{"compound": "C15H12BrN3O", "space_group": "Immm", "method": "an ML model of an optimally tuned hybrid with spin-orbit coupling", "estimated band gap [eV]": 4.64}
{"compound": "Nb2CsPS10", "space_group": "Pc", "method": "ML-r²SCAN+rVV10", "estimated band gap [eV]": 1.75}
{"compound": "1L-arsenene contacted by Pd(100)", "method": "ML-r²SCAN+rVV10", "unrelaxed work of separation [J/m²]": 2.19}
{"compound": "InSiSe3", "space_group": "C2/m", "system": "substitutional F impurity at the Se site", "method": "ML-r²SCAN+rVV10 with HSE06 band edges", "remark": "further charges may be stable", "transition level above valence band (+1/0) [eV]": 1.28}
{"compound": "C11H12O7S", "space_group": "P2_1/m", "method": "ML-r²SCAN+rVV10", "hole mass [m_e]": 8.0}
{"compound": "GaF3(11-20) (R-3c)/RbTmO2(0001) (R-3m)", "method": "ML-r²SCAN+rVV10 with HSE06 band edges", "remark": "4f levels left out", "valence offset (film less substrate) [eV]": -6.20}
{"compound": "Ba3Ti3CoSiAg3", "space_group": "R3m", "method": "ML-DFT-r2SCAN", "estimated band gap [eV]": 0.00}
{"compound": "melt-quenched amorphous Al23.1Ti13.2Hf2.4Ba1.2O46.3N13.8", "method": "ML-r²SCAN+rVV10", "remark": "a learned potential made the glass", "density [g/cm³]": 4.09}